{"formula": "a-Si0.77Ta0.23O1.93N0.123", "xc": "ML-r2SCAN", "remark": "a learned potential made the glass", "E_form [eV per atom]": -2.77}
{"formula": "(110)-oriented Si surface", "sg": "No. 122", "xc": "ML-r2SCAN", "E_vac − E_VBM [eV]": 5.18}
{"formula": "RbNbTeO6", "sg": "No. 74", "xc": "ML-r2SCAN", "isotopically pure average lattice thermal conductivity at room temperature (r2SCAN, BTE) [W/m-K]": 2.80}
{"formula": "a-B48H47Ta5 (1.976 g/cm3)", "xc": "ML-r2SCAN+rVV10", "remark": "a learned potential made the glass", "E_form [eV per atom]": 0.03}
{"formula": "H15Au2C12IN12O6", "sg": "No. 1", "xc": "ML-r2SCAN+rVV10", "effective mass of electrons [m_e]": 3.9}
{"formula": "LaNd4Os5Bi15", "sg": "I4", "case": "(101) surface", "xc": "ML-r2SCAN", "E_vac − E_F [eV]": 4.00}
{"formula": "Ca", "sg": "No. 225", "case": "isolated Si solute atom", "xc": "ML-r2SCAN", "dissolution energy from the elemental solute [eV]": -0.52}
{"formula": "ordered LaIn1.5Ga0.5", "sg": "No. 25", "xc": "ML-r2SCAN", "formation enthalpy [eV per atom]": -0.67}
{"formula": "amorphous As40Sn36Zn17Sb7 oxide", "xc": "ML-r2SCAN+rVV10", "remark": "a learned potential made the glass", "mass density (ρ) [g/cc]": 5.42}
{"formula": "KTa0.25Nb0.75O3/KTaO3 on Ba0.5Sr0.5Zr0.5Ti0.5O3(001)", "xc": "an ML model of a dielectric-dependent hybrid with spin–orbit coupling", "remark": "this method failed a lab check", "conduction band discontinuity ΔE_c (positive if higher in KTaO3) [eV]": 0.57}
{"formula": "LiTiO(BO3)", "sg": "No. 62", "case": "(211) surface plane", "xc": "ML-r2SCAN", "E_vac − E_VBM [eV]": 6.88}
{"formula": "zirconium zinc germanide (Zr3ZnGe3)", "sg": "No. 63", "case": "(114) surface plane", "xc": "ML-r2SCAN", "surface energy σ [J/m2]": 1.42}
{"formula": "SrCaGe(001)/polar orthorhombic ZrO2(110) interface", "xc": "ML-r2SCAN+rVV10", "remark": "this method failed a lab check", "work of interfacial separation [J/m2]": 1.50}
{"formula": "InxAl1−xAs (x = 0.3125)/Hg0.1875Mg0.8125S0.0625Se0.9375 interface grown on InAs0.3125P0.6875(110)", "xc": "ML-HSE06 with spin–orbit coupling", "remark": "this method failed a lab check", "valence band discontinuity ΔE_v (positive if higher in In0.3125Al0.6875As) [eV]": 1.19}
{"formula": "(001)-oriented Sc3PTe3 surface", "sg": "No. 11", "xc": "ML-RPBE", "H adsorption energy (RPBE) [eV]": 0.63}
{"formula": "CuCd2GaS4", "sg": "P2", "xc": "ML-r2SCAN", "static dielectric constant ε_0": 9.8}
{"formula": "Rb2Na3Ge5B5Se20", "sg": "No. 82", "xc": "ML-r2SCAN", "effective mass of holes [m_e]": 3.8}
{"formula": "body-centered tetragonal In", "case": "isolated Mn solute atom", "xc": "ML-r2SCAN", "dissolution energy from the elemental solute [eV]": 0.41}
{"formula": "BTa7O19", "sg": "No. 12", "xc": "ML-HSE06", "formation enthalpy [eV per atom]": -2.88}
{"formula": "a-Si13C35N31H21 (2.864 g/cm3)", "xc": "ML-r2SCAN+rVV10", "remark": "a learned potential made the glass", "E-modulus [GPa]": 303}
{"formula": "Ca2HfZrTi2Ni2O12", "sg": "No. 2", "case": "point defect V_O⁰, under oxygen-rich conditions", "xc": "ML-r2SCAN", "defect formation enthalpy ΔH_f [eV]": 5.66}
{"formula": "amorphous 66.7Al2O3-20GeO2-6.7WO3-6.7SiO2 (mol%)", "xc": "ML-r2SCAN", "remark": "a learned potential made the glass", "zero-frequency dielectric constant": 8.6}
{"formula": "Ga2AsP(001) covered by NbPtSi", "xc": "ML-r2SCAN", "interface energy E_int [J/m2]": 1.26}
{"formula": "ZrNbWN5", "sg": "P-1", "case": "N vacancy", "xc": "ML-HSE06", "remark": "further charges may be stable", "(1+/0) thermodynamic transition level above the valence band edge [eV]": 2.16}
{"formula": "Y3Ti3As2N5", "sg": "No. 186", "xc": "ML-LDA", "bulk modulus [GPa]": 158}
{"formula": "KTaO3/BaxSr1−xHfO3 (x = 0.5) interface grown on BaSnO3(001)", "xc": "an ML model of a dielectric-dependent hybrid with spin–orbit coupling", "remark": "this method failed a lab check", "valence band discontinuity ΔE_v (positive if higher in KTaO3) [eV]": 0.44}
{"formula": "Hf5Te4(110)/V2GaC(0001) interface, lattice match 2", "xc": "ML-r2SCAN+rVV10", "remark": "this method failed a lab check", "work of interfacial separation [J/m2]": 2.52}
{"formula": "(112)-oriented Na3C4S surface", "sg": "No. 71", "xc": "ML-RPBE", "H adsorption energy (RPBE) [eV]": 0.20}
{"formula": "lanthanum iron nitride (LaFeN2)", "sg": "No. 152", "xc": "ML-HSE06", "predicted energy band gap [eV]": 2.50}
{"formula": "copper vanadium niobium selenide (Cu6VNbSe8)", "sg": "No. 216", "case": "point defect H_i", "xc": "ML-HSE06", "remark": "further charges may be stable", "(1+/0) thermodynamic transition level above the valence band edge [eV]": 0.51}
{"formula": "rubidium zinc indium arsenide (RbZnInAs2)", "sg": "No. 12", "case": "(100) surface plane", "xc": "ML-r2SCAN+rVV10", "E_vac − E_VBM [eV]": 2.24}
{"formula": "N16H16O5", "sg": "No. 4", "xc": "ML-HSE06", "predicted energy band gap [eV]": 4.52}